# Predictions of a model fitted to DFT for possibly hypothetical materials (not simulated directly)

With ML-DFT (r2SCAN), we obtain for the Ni-Al compound Ni2Al5 (No. 15) an elastic constant (C66) of 69.0 GPa.

With ML-DFT (r2SCAN), we obtain for Ti4AlIn2GeRu4 (No. 47) an elastic constant (C66) of 88.5 GPa.

With ML-DFT (r2SCAN), we obtain for FIn4Rh2 (No. 136) an elastic constant (C66) of 36.4 GPa.

Calculations on La2ZrGe9 (P4/mmm) with ML-DFT (r2SCAN) yield an elastic constant (C66) of 47.3 GPa.

Calculations on Sc2Mg5In (Amm2) with ML-DFT (r2SCAN) yield an elastic constant (C66) of 36.7 GPa.

With ML-DFT (r2SCAN), we obtain for CaNi2RhB (calcium nickel rhodium boride) (No. 123) an elastic constant (C66) of 52.4 GPa.

With ML-DFT (r2SCAN), we obtain for ZrTa2Co4P4 (zirconium tantalum cobalt phosphide) (No. 6) an elastic constant (C66) of 130.8 GPa.

With ML-r2SCAN+rVV10, we obtain for C20H16Zr4O16Yb2 (No. 2) an elastic constant (C66) of 15.9 GPa.